Approximate values from a learned model for possibly hypothetical materials (not simulated directly).

ML-HSE06 gives trigonal AlScV₂O₄ (space group P3̄m1, No. 164) an electronic dielectric constant of 5.8.
ML-r²SCAN predicts that monoclinic GaInAuCa (space group C2/m, No. 12) has a ΔE_f of -0.6 eV/atom.
ML-r²SCAN predicts that amorphous 41.5SiO₂–36.6HfO₂–17.1Nb₂O₅–4.9Ga₂O₃ (mol%) (remark: a learned potential made the glass) has a zero-frequency dielectric constant of 11.
ML-HSE06 predicts that the point defect C_N in tetragonal magnesium tin nitride (MgSnN₂) (space group I4̄2d, No. 122) (remark: further charges may be stable) has an ε(+/0) − E_v of 0.5 eV.
ML-r²SCAN gives hexagonal Zr₃Bi₃YPtO₁₃ (space group P6₃, No. 173) (temperature: 300) a mean κ_lat at 300 K with no phonon–isotope scattering (r2SCAN phonon BTE) of 1.3 W/(m K).
ML-HSE06 gives Ca2PrPaS6 (space group R3) (remark: 4f levels left out) a predicted bandgap energy of 3.3 eV.
ML-r²SCAN predicts that a single Sr ↔ Co site swap in triclinic CoSr₂C₄ (space group P1̄, No. 2) (charge: 0) has an E_f (close antisite pair) of 5.3 eV.
ML-PBEsol predicts that a (110)-oriented orthorhombic InAu₅Pd₂ surface (space group Pbam, No. 55) has a γ_surf of 1.2 J/m^2.
ML-r2SCAN with HSE06's shift gives amorphous C62Sn32Al6 oxynitride with 50% N (remark: a learned potential made the glass; this method failed a lab check) a predicted optical gap E_opt from Tauc extrapolation of 3.3 eV.
an ML model of a dielectric-dependent hybrid + spin-orbit coupling predicts that the Ba₀.₅Ca₀.₅ZrO₃/BaZr₀.₅Sn₀.₅O₃ interface on a (001) KNbO₃ substrate (remark: this method failed a lab check) has a band offset CBM(BaZr₀.₅Sn₀.₅O₃) − CBM(Ba₀.₅Ca₀.₅ZrO₃) of 1.2 eV.
ML-r2SCAN+rVV10 predicts that monoclinic RbCsGeO₂Se (space group C2/m, No. 12) has an electron band mass of 0.4 m0.
ML-r²SCAN predicts that a (010)-oriented orthorhombic Ba₄Ge₃O₁₀ surface (space group Fmm2, No. 42) (from the bulk band edges) has an ionization potential (IP) of 4.0 eV.